ML-HSE06+D3 gives trigonal TlAs4S6Br (P-31m, #162) an estimated band gap of 2.16 eV.
ML-HSE06 gives BaLi2GeSeS3 (I-4m2) an estimated band gap of 3.04 eV.
ML-HSE06 gives CaMgRe2BrClO8 (R-3) an estimated band gap of 3.90 eV.
ML-HSE06 predicts that trigonal RbCdYCl6 (rubidium cadmium yttrium chloride) (P312, #149) has an estimated band gap of 5.78 eV.
ML-HSE06 gives FeTiAsSe2 (P63/mmc) an estimated band gap of 0.00 eV.
ML-HSE06 gives monoclinic AuY7B24O48 (C2, #5) an estimated band gap of 2.54 eV.
ML-HSE06 gives orthorhombic TlGdZnSe3 (thallium gadolinium zinc selenide) (Cmcm, #63) an estimated band gap of 2.59 eV.
ML-HSE06 predicts that monoclinic BiScBr6 (bismuth scandium bromide) (C2, #5) has an estimated band gap of 3.99 eV.
ML-HSE06 gives monoclinic La2Cl5 (lanthanum chloride) (P21/m, #11) an estimated band gap of 1.26 eV.
ML-GW (G0W0 from r2SCAN) gives trigonal LiMgGaF6 (lithium magnesium gallium fluoride) (P321, #150) an estimated band gap of 11.20 eV.
ML-GW (G0W0 from r2SCAN) predicts that ZnCd2O3 (R-3m) has an estimated band gap of 1.15 eV.
ML-HSE06 gives monoclinic K2TlPaS4 (potassium thallium protactinium sulfide) (P2/m, #10) an estimated band gap of 1.71 eV.
ML-HSE06 predicts that monoclinic Ba12V4O19 (barium vanadium oxide) (C2/m, #12) has an estimated band gap of 0.98 eV.
ML-HSE06 gives VF3 (Pbam) an estimated band gap of 3.08 eV.
ML-HSE06 predicts that trigonal Ca6N3I2Cl (P-3m1, #164) has an estimated band gap of 3.22 eV.
ML-HSE06 gives triclinic Cs7Sb3P2S18 (P1, #1) an estimated band gap of 3.06 eV.
ML-HSE06 predicts that cubic Rb2PaNpO6 (rubidium protactinium neptunium oxide) (Fm-3m, #225) has an estimated band gap of 3.07 eV.
ML-GW (G0W0 from r2SCAN) gives orthorhombic RbPO2F2 (Pnma, #62) an estimated band gap of 9.82 eV.
ML-HSE06 predicts that Li3(SiO3)2 (P-1) has an estimated band gap of 5.49 eV.
ML-DD-RSH-CAM with spin-orbit coupling predicts that tetragonal Rb2CuBr5 (rubidium copper bromide) (I4mm, #107) has an estimated band gap of 1.63 eV.
ML-HSE06 gives trigonal ZnGaAlSb2Se (P3m1, #156) an estimated band gap of 0.83 eV.
ML-HSEsol predicts that CdGaGeN3 (P-421m) has an estimated band gap of 1.97 eV.
ML-HSE06 predicts that Ca3Y4PIrRh4 (C2/m) has an estimated band gap of 0.00 eV.
ML-HSE06 predicts that Sr2Be5Re2CO13 (P21/m) has an estimated band gap of 1.93 eV.
ML-HSE06 predicts that tetragonal Mg4ScPtSe12 (magnesium scandium platinum selenide) (P4/mmm, #123) has an estimated band gap of 0.00 eV.
ML-HSE06 gives tetragonal Ni-Cu compound Ni3Cu4 (I4/mmm, #139) an estimated band gap of 0.00 eV.
ML-HSE06 predicts that trigonal Ru2PdTe6 (ruthenium palladium telluride) (P-31m, #162) has an estimated band gap of 0.00 eV.
ML-HSE06 gives monoclinic Tm(SeO4)(OH) (P21/c, #14) (remark: 4f levels left out) an estimated band gap of 5.88 eV.
ML-HSE06 gives orthorhombic Be3Al8Si4Au (P212121, #19) an estimated band gap of 0.00 eV.
ML-HSE06 predicts that monoclinic Cs3Gd(AsO4)2 (P21, #4) has an estimated band gap of 5.72 eV.
ML-HSE06 gives Eu2MgH6 (Fm-3) an estimated band gap of 1.61 eV.
ML-HSE06 gives trigonal TlCaCl3F18 (P3, #143) an estimated band gap of 4.61 eV.